Sn₀.₉₅In₀.₀₄Ga₀.₀₄Se is characterized by a room-temperature ML-estimated bandgap of 0.9 eV.
Cs₂NaAuCl₆ datasheet
ML-estimated band gap (typ.): 1.3 eV
"Zn0.96Fe0.04S","ML-estimated energy gap","3.12 eV"
Just to confirm, the room-temperature ML-estimated band-gap energy of Ba₃MgSb₂Se₉ is 2.35 eV.
NaHo₂CuSe₄ (Cmcm)    ML-estimated band gap    1.8 electronvolts